Surrogate-model predictions

ML-estimated HSE06 predicts that the -1 state of diffusing Au interstitials in BeO (wurtzite) has a hopping barrier for long-range diffusion of 0.91 eV. surrogate HSE06 predicts that an extra Ni atom between lattice sites with the Sb_Zn substitutional defect as its nearest neighbour in wurtzite ZnO has a binding energy, neutral complex from neutral partners of 0.32 eV. ML-predicted HSE06 predicts that the Na-on-Al substitution next to Be substituting for La in rhombohedral LaAlO3 has a binding energy when E_F lies at the conduction band's bottom of 0.05 eV. ML-predicted HSE06 predicts that the first-neighbour pair formed by W substituting for C and one Cr atom in place of a host Si atom in 3C-SiC has a binding energy of the +2 complex of 0.83 eV. ML-estimated HSE06 predicts that interstitially diffusing S in the +2 charge state in GaP (F-43m) (zinc-blende) has an energy barrier for diffusion (excluding formation) of 1.41 eV. ML-predicted HSE06 predicts that the first-neighbour pair formed by Sc on the Hf sublattice and Na at a site normally held by Hf in Hf0.5Zr0.5O2 in hafnia's polar orthorhombic form, with Hf and Zr in alternate (001) planes has a binding energy at E_F = mid-gap of -0.41 eV. ML-estimated HSE06 predicts that a single Al atom replacing Ga adjacent to one Se atom in place of a host O atom in β-Ga2O3 has a complex binding energy for total charge +4 of 0.04 eV. surrogate HSE06 gives an interstitial Be atom and Hf occupying one Ga site side by side in wurtzite GaN a binding energy (positive if they attract) (Hf_Ga(+1) + Be_i(+2) → Hf_Ga–Be_i(+3)) of -0.89 eV. ML-HSE06 gives Ba on Hf's site next to interstitial Hf in monoclinic HfO2 (remark: shallow levels aren't counted) a position of the -1/-2 level above the VBM of 5.24 eV. estimated HSE06 predicts that N on O's site next to interstitial Mn in fluorite CeO2 has a reaction energy gain for N_O(-1) + Mn_i(+3) → N_O–Mn_i(+2) of 1.52 eV. surrogate r2SCAN predicts that Si on interstitial sites in the 0 charge state in tetragonal ZrO2 has a kinetic barrier to long-range diffusion of 1.32 eV. ML-estimated HSE06 gives Au on C's site next to interstitial O in diamond (remark: shallow levels aren't counted) a ε(-2/-3) − E_V of 5 eV. ML-predicted HSE06 predicts that substitutional O on the F sublattice paired with a V_Ca vacancy in CaF2 (Fm-3m) has a E_B (neutral) of 3.13 eV. ML-HSE06 gives a vacant Al site immediately neighbouring one Cu atom in an interstitial position in α-Al2O3 (remark: shallow levels aren't counted) a 0/-1 charge-state transition energy above the VBM of 1.96 eV. surrogate r2SCAN gives Zn_Si–V_Si pair in CoSi2 (Fm-3m) (fluorite-type) a rate-limiting migration barrier of 1.83 eV. estimated HSE06 gives Fe at an Al site next to Hf on the Al site in wurtzite AlN (P63mc) (remark: shallow levels aren't counted) a +1/0 charge-state transition energy above the VBM of 2.62 eV. surrogate HSE06 predicts that a Se_Si substitution next to substitutional W on the Si sublattice in silicon has a binding energy for E_F pinned at the conduction band's bottom of 1.38 eV. estimated HSE06 gives Sn replacing a Hf atom beside P in place of one Si atom in hafnon, HfSiO4 a fixed-charge binding energy for P_Si(+1) + Sn_Hf(0) → P_Si–Sn_Hf(+1) of 0.05 eV. ML-HSE06 predicts that an empty S lattice site paired with C at an interstitial site at nearest-neighbour distance in zinc-blende ZnS (F-43m) (remark: shallow levels aren't counted) has a ε(-1/-2) − E_V of 2.76 eV. ML-predicted HSE06 gives an interstitial Cl atom immediately neighbouring a single Y atom replacing La in hexagonal La2O3 (remark: shallow levels aren't counted) a location of ε(0/-1) above the valence band edge of 2.65 eV. estimated HSE06 gives an extra Li atom between lattice sites next to the Ag-on-In substitution in bixbyite In2O3 (remark: shallow levels aren't counted) a E_C − ε(+2/+1) of 2.46 eV. estimated HSE06 predicts that an interstitial Fe atom directly beside Se occupying one O site in rutile TiO2 has a fixed-charge binding energy for Se_O(0) + Fe_i(+2) → Se_O–Fe_i(+2) of 0.24 eV. ML-r2SCAN predicts that P substituting Ta and migrating via a Ta vacancy in TaN (P-6m2) (WC-type) has an activation energy for migration of 3.33 eV. ML-HSE06 gives the Ta_Sc substitutional defect next to F at an interstitial site in bixbyite Sc2O3 an association energy for Ta_Sc(+1) + F_i(-1) → Ta_Sc–F_i(0) of 0.5 eV.